Estimates for ideal, clean interfaces

[surrogate r2SCAN+rVV10] Pmmn RuB2(110) on Fm-3m Rh(111): interface separation energy = 4.5 J m-2
[surrogate r2SCAN+rVV10] Li (100) on top of Pt2Ge3 (100): interface separation energy = 2.4 J m-2